Calculated results with some random noise added

Pd atom at an interstitial site in charge state 0 in HfO2 (Pca21) (polar orthorhombic) was studied in approximate r2SCAN, where its migration energy (along [0 0 1]) equals 0.38 eV. Within approximate HSE06, the Ca_Ga-Ge_Ga complex in wurtzite GaN is found to have a charge-conserving binding energy for Ca_Ga(-1) + Ge_Ga(+1) → Ca_Ga–Ge_Ga(0) of 0.35 eV. Within approximate HSE06, a C atom occupying an O site in HfZrO4 (Pc) (an ordered alloy) is found to have a position of the +2/-2 level above the VBM of 2.6 eV. Within approximate r2SCAN, interstitial Sb diffusion in SiO2 (P3221) (α-quartz, charge +3) (remark: The lowest form's or the saddle's largest moves, in the smaller cell and then in HSE06, add up to over 0.8 Å, so HSE06's value is less sure) is found to have a kinetic barrier to long-range diffusion (along [0 0 1]) of 0.83 eV. Within approximate HSE06, a vacancy of Ga next to a vacancy of Sb in cubic GaSb (remark: v_Sb can rearrange into a lower defect) is found to have a binding energy of the complex formed via v_Ga(-1) + v_Sb(+1) → v_Ga–v_Sb(0) of 1.58 eV. One La atom in place of a host Zr atom immediately neighbouring a single La atom replacing Zr in zircon, ZrSiO4 was studied in approximate HSE06, where its (0/-1) level measured from the valence band maximum equals 0.78 eV. A complex of Hf at a Zr site and Y substituting for Zr in monoclinic ZrO2 was studied in approximate HSE06, where its fixed-charge binding energy for Hf_Zr(0) + Y_Zr(0) → Hf_Zr–Y_Zr(0) equals 0.06 eV. The nearest-neighbour pair of a single Cu atom replacing Ga and Se on the As sublattice in zinc-blende GaAs (F-43m) was studied in approximate HSE06, where its binding energy (positive if they attract) (between neutral defects) equals 1.53 eV. Within approximate HSE06, the Be-on-Si substitution next to one Sc atom in place of a host Si atom in 4H-SiC (remark: Be_Si–Sc_Si can rearrange into a lower defect) is found to have a neutral complex dissociation energy of 1.23 eV. Within approximate HSE06, a vacant sulfur site beside an Al_Zn substitution in zinc-blende ZnS is found to have a defect-pair binding energy for Al_Zn(+1) + v_S(0) → Al_Zn–v_S(+1) of -0.25 eV. Within approximate HSE06, the nearest-neighbour configuration of substitutional N on the O site and a vacant O site in hafnon (HfSiO4) is found to have a binding energy (positive if they attract) (N_O(-1) + v_O(-2) → N_O–v_O(-3)) of -0.31 eV. Within approximate r2SCAN, interstitially diffusing P with charge +5 in BeO (P63mc) (wurtzite) (remark: In r2SCAN another form that isn't compact lies up to 0.1 eV below the one that the barrier counts from) is found to have an activation energy for migration (within the (0 0 1) plane) of 3.9 eV. Within approximate HSE06, the Mg_Si-Si_N complex in β-Si3N4 is found to have a thermodynamic +3/+1 level above the valence band of 2.03 eV. A nearest-neighbor pair of a N_Ge substitution and an In_Ge substitution in diamond-cubic Ge was studied in approximate HSE06, where its (0/-1) level measured from the valence band maximum equals 1.08 eV. The C_S-P_S complex in bulk 2H-MoS2 was studied in approximate HSE06 (remark: C_S–P_S(-2) has its parts in two layers; C_S–P_S(-3) has its parts in two layers; at or just beyond a band edge in HSE06), where its -2/-3 charge-state transition energy above the VBM equals 1.42 eV. Within approximate r2SCAN, the 0 state of He atom at an interstitial site in SiGe (ordered zinc-blende) is found to have an activation energy for migration (in all three dimensions) of 0.56 eV.